Compound & Symmetry & Method & Absorption cross section per unit volume of a small sphere in water from 700 to 1350 nm [μm²/μm³] \\
\hline
Sn5Ru3Er2 & #72 & ML-DFT-r2SCAN & 4.64 \\
Mg6Ta8Nb21Cr3 & P-62m & ML-DFT-r2SCAN & 3.81 \\
Ag2PS4 & #121 & ML-DFT-r2SCAN & 12.7 \\
Cu2Rh4Y2B & #139 & ML-DFT-r2SCAN & 3.90 \\
LaRh3Si7 & R-3c & ML-DFT-r2SCAN & 2.60 \\
Pd5Cu5Al8ScHf & #123 & ML-DFT-r2SCAN & 4.99 \\
Ru8Ti4Mg3Y & #216 & ML-DFT-r2SCAN & 5.90 \\
Ni8Sb & #139 & ML-DFT-r2SCAN & 3.75 \\
Ni2Lu7Te2 & #44 & ML-DFT-r2SCAN & 6.79 \\
Sn11PdLa & #12 & ML-DFT-r2SCAN & 2.19 \\
RhMo4Ni8NbY2 & #166 & ML-DFT-r2SCAN & 3.59 \\
Sc3Pd2Ba2 & #12 & ML-DFT-r2SCAN & 6.73 \\